Values estimated by a neural network for possibly hypothetical materials (not simulated directly):

## rhombohedral CaNdZn$_{17}$ (R3m, #160)
ML-r2SCAN results
incompressibility: 85 GPa

## IrSbSe (P213), F on Se's site
ML-r2SCAN with HSE06 band edges results
remark: further charges may be stable
(+1/0) defect level above the top of the valence band: 1.50 eV